A fitted model's guesses (not simulated directly).

We ran ML-r2SCAN on the (110) surface of ThMn2Al2Mo3Au16 in I4/mmm and found that its H2O adsorption energy using the regularized-restored SCAN (r²SCAN) functional is -0.80 eV.
When hexagonal GaRu3 in P63/mmc is calculated with ML-PBEsol, the electrical resistivity at 300 K is 45.5 μΩ·cm.
We ran ML-r2SCAN on trigonal Ge3CuC2S2(01-13) surface in P3m1 and found that its surface energy per unit area is 0.87 J m-2.
When CuGaSiSe4 in I-4 is calculated with ML-r2SCAN, the bulk modulus K is 45.8 GPa.
When Fm-3m MgS(100) on R-3c GaBO3(10-14) is calculated with ML-r2SCAN+rVV10 (remark: this method failed a lab check), the ideal work of separation is 0.70 J m-2.
We ran ML-r2SCAN+U on Li3ScInFeO6 in Pc and found that its bulk modulus K is 122 GPa.
When monoclinic In3Se2S2 in C2/m is calculated with ML-r2SCAN, the ħω_p (r²SCAN) is 3.39 eV.
We ran ML-r2SCANh on orthorhombic MgScAlSe4 in Pnma and found that its predicted bandgap is 2.52 eV.
We ran ML-r2SCAN+rVV10 on triclinic Li2CaCeBr8 in P-1 and found that its effective mass of holes is 3.6 mₑ.
When tetragonal Rb2BaSrAg4Te4Pt4 in I4mm is calculated with ML-r2SCAN+rVV10, the shear modulus of elasticity is 21.2 GPa.
When amorphous Ga94Sc6 oxide is calculated with ML-HSE06 (remark: a learned potential made the glass), the predicted energy gap including band tails is 4.15 eV.
We ran ML-r2SCAN on orthorhombic Cs2La4Si5H8I10(100) surface in Cmc21 and found that its ionization potential (IP) is 4.66 eV.
We ran ML-r2SCAN+rVV10 on a neutral Sr vacancy in Sr3AlP3 in Cmce (Sr-rich) and found that its E_f is 4.91 eV.
When K2TiO3 in Cmcm is calculated with ML-HSE06, the ε(0) is 12.0.
When triclinic CsHf4O7N in P-1 is calculated with ML-HSE06, the predicted bandgap is 5.10 eV.
When the Sr impurity in HCP Co at T = 400 K is calculated with ML-r2SCAN, the free energy of grain boundary segregation is -1.87 eV.
When monoclinic Ho2Sc3Se2S4 in C2/m is calculated with ML-r2SCAN, the shear modulus of elasticity is 51 GPa.
When an isolated P solute atom in rhombohedral antimony in R-3m is calculated with ML-r2SCAN+rVV10, the E_sol relative to the pure solute element is 0.44 eV.
We ran ML-r2SCAN on BaAuGa3 in Cmcm and found that its bulk modulus K is 62 GPa.
When tetragonal ScGa2Al in P4/mmm is calculated with ML-r2SCAN, the shear modulus of elasticity is 57 GPa.
When AlSb/In0.125Al0.5Ga0.375N, strained to Al0.0625Ga0.9375N (0001) is calculated with ML-HSE06 + spin-orbit coupling (remark: this method failed a lab check), the ΔEc (second layer relative to the first layer) is 0.29 eV.
We ran ML-r2SCAN on CaRh2B2N in I4/mmm and found that its predicted bandgap is 0.00 eV.
We ran ML-r2SCAN with HSE06 band edges on Ba on Se's site in BaErAgSe3 in Cmcm (remark: further charges may be stable; 4f levels left out) and found that its E(0/+) - E_VBM is 1.59 eV.
When La2O2Se(0001) covered by Pt2B(0001) is calculated with ML-r2SCAN+rVV10 with HSE06 band edges (remark: this method failed a lab check), the n-type barrier height is 1.86 eV.
We ran ML-r2SCAN+rVV10 on monolayer WSSe (S side down) on Ti3C2Cl2 and found that its unrelaxed work of separation W_sep is 0.29 J m-2.
When amorphous In43Al27Co24Nb6 oxide is calculated with ML-r2SCAN+rVV10 (remark: a learned potential made the glass), the energy of formation is -2.27 eV per atom.
We ran ML-r2SCAN on orthorhombic SrHfScOs3PtAl2 in Pmmn and found that its bulk modulus K is 85 GPa.
We ran ML-PBEsol on tetragonal TbNiB4 in I4/mmm and found that its electrical resistivity at 300 K is 35.3 μΩ·cm.
When Mg migration by the vacancy mechanism in MgGa2O4 in Fd-3m (charge: 2, path: the easiest) is calculated with ML-HSE06 on a learned potential's paths, the migration energy is 0.74 eV.
When NbB2 on ZnSe(001) is calculated with ML-r2SCAN, the interfacial energy γ is 1.03 J m-2.
We ran ML-r2SCAN+rVV10 on hexagonal RuSn6Bi2 in P-62m and found that its ΔHf is 0.10 eV per atom.
When tetragonal Zn2AuGaTe4 in I-42m (temperature: 300) is calculated with ML-r2SCAN+rVV10, the isotropic average of the lattice thermal conductivity tensor at 300 K without isotopic disorder (phonon Boltzmann equation, r2SCAN meta-GGA) is 1.48 W/(m·K).